* TaS₂ contact to 1L-h-BN: ML-r²SCAN+rVV10 unrelaxed work of separation W_sep 0.28 J/m2
* Zn(101̄0) contact to 1L-PtS₂: ML-r²SCAN+rVV10 with HSE06 band edges (remark: this method failed a lab check) n-type Schottky barrier 0.78 eV
* Sc2InGaFe2Mo3O18 (P-1), (22-1) surface: ML-r2SCAN meta-GGA ionization potential 6.97 eV
* Li2MgFeSi5O13 (P-1): ML-r2SCAN meta-GGA heat of formation -2.80 eV atom⁻¹
* Im-3m Cr(111) on Pnma BaSi2O5(100): ML-r²SCAN+rVV10 (remark: this method failed a lab check) work of separation 0.73 J/m2
* Cu1 Li1 Si1 Sr1 Te4 (P3₁, No. 144): ML-r2SCAN meta-GGA heat of formation -0.79 eV atom⁻¹
* hexagonal WS₂(0001) on a monoclinic V₂Se₉(110) substrate: ML-r²SCAN+rVV10 (remark: this method failed a lab check) work of separation 0.19 J/m2
* Os(0001)/MnP-type PtSi(011): ML-r²SCAN+rVV10 (remark: this method failed a lab check) work of separation 3.50 J/m2
* CH₅MnO₄P (Pnma, No. 62), T/K = 300: ML-r2SCAN meta-GGA isotope-pure lattice thermal conductivity (LTC) 2.18 W/mK
* amorphous Ta56Cu17La15Mo12 oxide: ML-r2SCAN meta-GGA (remark: a learned potential made the glass) ε_s 18.9
* B6Sb (P-3m1): ML-r2SCAN meta-GGA orientation-averaged linear expansion coefficient α(300 K) 3.6 10⁻⁶/K
* cubic Ba₃SnO(111) on an orthorhombic Bi₂Al₄O₉(010) substrate: ML-r²SCAN+rVV10 (remark: this method failed a lab check) work of separation 1.77 J/m2
* C₁₆H₉NO₆ (Pc, No. 7): ML-r²SCAN+rVV10 electron band mass 7.3 m₀
* ScZr3C2N2 (P21/m): ML-DFT (PBEsol) bulk elastic modulus 239 GPa
* Al (Fm-3m), dilute Au solute: ML-r2SCAN meta-GGA impurity solution energy relative to its pure element -0.47 eV
* O7 Re1 Y3 (C222₁, No. 20): ML-HSE06 hybrid DFT heat of formation -3.06 eV atom⁻¹